Surrogate-model predictions

Crystal, Functional, Remark, W_sep [J/m^2]
I4/mcm tribarium silicate (001) on R-3c praseodymium aluminate (01-12), ML-predicted r2SCAN+rVV10, -, 2.08
I4/mcm V5Si3(101) on P-31c Ti3O(10-10), ML-predicted r2SCAN+rVV10, -, 4.28
I4/mcm TiSb2(110) on P63/mmc Ti(10-10), ML-predicted r2SCAN+rVV10, -, 3.23
I4₁/amd tungsten monoboride (001) on I4₁/amd scandium vanadate (110), ML-predicted r2SCAN+rVV10, this method failed a lab check: work of separation, 1.03
cerium (001) on top of rhombohedral trifluoride-structured aluminum fluoride (11−20), ML-predicted r2SCAN+rVV10, this method failed a lab check: a work of adhesion's change between two substrates, 0.93
Cmcm scandium monosilicide (001) on P-31m ditantalum nitride (10-10), ML-predicted r2SCAN+rVV10, -, 3.17
I4/mmm Ba₃In₂O₆ (001) on P-62m CaAgAs (10-10), ML-predicted r2SCAN+rVV10, -, 1.19
Pm-3m Sr₃SnO (110) on Fd-3m bismuth iridate (110), ML-predicted r2SCAN+rVV10, -, 2.06